Estimates, from a fitted model

For each compound: ML-estimated band gap [eV]; ML-estimated formation enthalpy [eV atom⁻¹]; ML-estimated atomic volume [Å³]; ML-estimated highest phonon frequency [THz]; ML-estimated thermal conductivity [W/m·K]
Bi2 C1 Cl2 N2 = 2.5 -0.25 21 47 1.16
CsFeBr0.07Cl2.93 = 3.1 -1.7 27 9.2 0.76
CuB1.7Sc0.3O4 = 3.2 -2.3 9.5 38 6.2
Cu2Zn0.87Cd0.13SnS4 = 1.5 -0.59 20 11 3.58
Cd0.99Be0.01S (P63mc, no. 186) = 2.5 -0.78 25 10 9.6
Cs3P0.5As1.5Cl9 = 2.8 -1.5 30 12 0.447
Cs2Ba2PtBr8 = 2.5 -1.9 38 6.2 0.437
F1 Mg1 Ni1 Te1 (P4/nmm, no. 129) = 1.1 -1.5 16.5 11 6.7
Br1 Mg2 N1 = 3.7 -1.3 15.6 15 4.70
Fm-3m Li1.6K0.4O = 5.6 -1.9 10.8 16 5.1
BaAl2SiSe6 = 3.2 -1.2 26 15 0.73
Br4 Cs2 Pd1 = 1.9 -1.4 42 7.2 0.79
BaZn1.96Be0.04As2 = 0.40 -0.76 23 8.0 1.68
KCd4Sc5S12 = 2.2 -1.6 23 11 1.99
Mg3 S4 Tl2 = 2.8 -1.2 23 11 1.41
KEu0.95Ca0.05GeS4 = 1.7 -1.4 25 13 1.35
Ag2 Sb1 Te3 = 0.19 -0.12 28 4.6 5.8
Ag3SBr0.44I0.56 = 1.0 -0.22 23 8.7 0.238
SbOsSe0.9S0.1 = 0.71 -0.27 19.5 10 5.6
Cu2.1Zn1.02Ga0.1155Ge0.6545Si0.2Se4 = 1.5 -0.47 22 11 2.15
B2 Ba1 Na4 O6 = 4.9 -2.5 12.8 39 1.57
Zn0.9Bi0.1O (P63mc, no. 186) = 2.9 -1.7 12.6 18 5.6
Ag1 Al1 Se4 Zn2 = 2.4 -0.78 23 11 1.45
SBa0.95Eu0.05 = 2.9 -2.4 32 5.8 2.51